# Estimates from a network trained on simulations (not calculations)

Q: What does ML-r2SCAN give for CsAc(SO4)2 [P2_1/m]?
A: The mean linear thermal expansion at 300 K is 18 ppm/K.

Task: estimate the ML-r2SCAN result for GaRu2O6 [P4_2/mnm].
Answer: estimated band gap 0.0 eV

Task: estimate the ML model of a learned potential result for amorphous Si0.63Al0.37O1.531N0.189.
Answer: density 2.5 g/cm³

Task: estimate the ML-r2SCAN result for the tungsten–platinum anti-site defect pair in WNiPt [Ama2] (charge: 0).
Answer: energy to exchange two nearby atoms 1.6 eV

Task: estimate the ML-r2SCAN result for InP(110) with a ZrRh3 overlayer.
Answer: interface energy -0.2 J/m²

Task: estimate the ML-r2SCAN result for Na5UO2(HZrO4)(ZrO4)3·H2O [P-1].
Answer: formation energy -2.5 eV per atom

Task: estimate the ML-r2SCAN result for C10H4N2S4 [P2_1/c].
Answer: mean lattice thermal conductivity with one isotope of each element at 300 K by the Boltzmann equation in r2SCAN 1.8 W/(m K)

Q: What does ML-PBEsol give for the Hf8C7(100) surface [P4_332]?
A: The surface energy is 2.0 J/m².

Task: estimate the ML-r2SCAN result for a neutral vacant La site in LaP4As4 [P4_2/n] (La-rich regime).
Answer: formation energy 6.0 eV

Task: estimate the ML-r2SCAN+rVV10 result for bilayer Be2Al2S5 (remark: this method failed a lab check).
Answer: work of separation 0.37 J/m²

Q: What does ML-PBEsol give for the Ge2Au3(0001) surface [P-3m1]?
A: The surface energy is 0.7 J/m².

Q: What does ML-r2SCAN give for a dilute Ba solute in Ru [P63/mmc]?
A: The heat of solution from its element is 6.1 eV.

Task: estimate the ML-r2SCAN result for Rh3GaAl2 [P4/mmm].
Answer: shear modulus 105 GPa

Q: What does ML-r2SCAN+rVV10 give for Pa-3 PdAs2(100) on I-42d CuBSe2(101) (remark: this method failed a lab check)?
A: The work of separation is 0.9 J/m².

Task: estimate the ML-r2SCAN result for calcium monoaluminate (CaAl2O4) [C2/c] (remark: without LO-TO splitting).
Answer: highest zone-center phonon 877 cm⁻¹

Q: What does ML-r2SCAN give for Na2C2O4 [P21/c]?
A: The electron effective mass is 4 electron masses.

Q: What does ML-r2SCAN give for GeNb4S8 [F-43m]?
A: The mean linear thermal expansion at 300 K is 10 ppm/K.

Q: What does ML-r2SCAN+rVV10 give for the SrY3In4(113) surface [P4/mmm]?
A: The surface energy is 1.1 J/m².

Task: estimate the ML-r2SCAN result for Mg2Ga2TeS4 [P-3m1].
Answer: shear modulus 20 GPa

Q: What does ML-r2SCAN+rVV10 give for amorphous Ni77Zr23 oxide (remark: a learned potential made the glass)?
A: The density is 5.7 g/cm³.

Q: What does ML-r2SCAN+rVV10 give for amorphous Zr71Ta16Ti13 oxide (remark: a learned potential made the glass)?
A: The density is 5.8 g/cm³.

Task: estimate the ML model of a dielectric-dependent hybrid+SOC result for the β-Al1.25Ga0.75O3/β-Al1.5Ga0.5O3 heterojunction, coherently strained to (010)-oriented β-Ga2O3 (remark: this method failed a lab check).
Answer: hole barrier from the first layer into the second 0.1 eV

Task: estimate the ML-r2SCAN+rVV10 result for amorphous (Nb2O5)0.252(WO3)0.503(La2O3)0.109(TiO2)0.136 (remark: a learned potential made the glass).
Answer: formation energy -2.7 eV/atom

Q: What does ML-r2SCAN with hybrid band edges give for a film of a-Si0.9B0.1O1.95 on InAlAs2 (remark: a learned potential made the glass; this method failed a lab check)?
A: The electron barrier is 3.5 eV.